Estimated by a model fitted to DFT

## m-HfO2, P on the O site next to a Cu atom at an interstitial site
surrogate HSE06 results
binding energy for P_O(-1) + Cu_i(-1) → P_O–Cu_i(-2): 0.7 eV